# Output of a DFT surrogate for known or invented materials (not calculations)

Calculations on a neutral arsenic vacancy in Al2As4GeMg (No. 82) (As-rich chemical potentials) with ML-r²SCAN yield an E_f of 3.20 eV.

With ML-r2SCAN+rVV10, we obtain for amorphous Sn69Ga20W11 oxide (remark: a learned potential made the glass) a formation energy of -1.84 eV per atom.

Calculations on AgNa3S2 (No. 65) with ML-r²SCAN yield an ε_∞ (r2SCAN) of 3.98.

With ML-r²SCAN, we obtain for Al2CuGaO5 (No. 33) a compression modulus of 170 GPa.